Rough figures, taken from calculations and perturbed at random.

Method: approximate HSE06; property: solute partitioning energy from germanium into GaAs; structure: interfacial F_i in GaAs/Ge(001) (1.55×10¹⁴ per cm²); value: about -0.2 eV.
Modelling In_Si at the a-Ti0.50Si0.50/Si contact (plane 3, site 4, 4 Si neighbours, sample 8) with approximate r2SCAN (VASP, relaxed, spin orbit: False), one finds that the n-SBH change is about 0.45 eV.
The value we adopt for the approximate HSE06 pairing energy (neutral defects, > 0 is attractive) of a defect pair of a silicon-on-zirconium substitution and a hafnium-on-zirconium substitution in monoclinic ZrO2 (#14) is -0.2 eV.
In the approximate HSE06 description of C on O's site next to C on O's site in HfZrO4 (Pc, an ordered alloy) (remark: a level of C_O–C_O may be missing), the ε(4+/2+) − E_v is about 2.21 eV.
With approximate r2SCAN+rVV10 with HSE06 band edges, the valence band step from ZrSSe to WSSe for a bilayer with ZrSSe on top of WSSe (remark: this method failed a lab check: barrier for holes) is about 0.63 eV.
For the conduction band step from Si0.96875Ge0.03125 to Ge for Si0.96875Ge0.03125/Ge, (001) orientation, at the in-plane lattice constant of Si, the approximate HSE06 + spin-orbit coupling value is about 0.25 eV.
The entry for a bilayer with ZrS2 on top of MoTe2 (remark: unreliable, as it has next to no gap; this method failed a lab check: barrier for holes) records the approximate r2SCAN+rVV10 with HSE06 band edges valence band step from ZrS2 to MoTe2 as about 2.40 eV.
